Machine-learning estimates, not calculations

compound	system	functional	fixed-charge binding energy (q = +1) [eV]
polar orthorhombic HfO2	Y on Hf's site next to interstitial Cu	ML-HSE06	0.48